// Sn₈Au₅: ML-estimated Young's modulus is 78 GPa
For Er0.667Yb0.667Lu0.667Si1.8Ge0.2O7 (space group C2/m): ML-estimated tensile modulus ≈ 229 GPa
What's the ML-estimated Young's modulus of Ti0.68Zr0.32B2? It's 516 GPa.
Typical value at room temperature, ML-estimated Young's modulus of Ti₀.₉In₀.₁ (space group P6₃/mmc): 133 GPa